Estimates, from a fitted model

# ML-estimated total thermal conductivity [W/(m K)]; ML-estimated enthalpy of formation from the elements [eV/atom]; ML-estimated melting temperature T_m [K]
ZnCl, 2.77 -1.16 563
BiTbZr, 9.3 -0.75 2017
Ag9BiO6, 0.68 -0.35 1001
BePSe3, 4.10 -0.50 998
InN0.88As0.12, 24.3 -0.09 1465
SrSiS3, 1.22 -1.58 1282
SbCoBa, 1.79 -0.58 1371
I2O7, 5.6 -0.14 465
Sr3Ga2As4, 1.51 -0.97 1485
Ba2NiTeS6, 0.88 -1.14 1113
SnSbTeICl4, 0.53 -0.76 546
LiCr0.82Sn1.18S4, 1.17 -0.86 1164
TcI4, 0.97 -0.24 675
Dy3AsO3, 2.25 -3.23 2274
MoGe1.93Ni0.07, 5.8 -0.18 1657
TbV6Te8, 1.82 -0.67 1592
Hg5Ga2S2.4Te5.6, 0.50 -0.32 953
Sc0.52Yb1.48Si2O7, 3.87 -3.51 2130
Ag3Sb5PdS12, 0.63 -0.27 798
ZnSnAs0.53P1.47, 3.83 -0.29 1137
FeP3, 17.7 -0.41 1472
Na3SeI, 1.35 -1.31 1104
YbSeGe, 4.53 -1.32 1577
Ag2Na3Cl5, 1.04 -1.51 714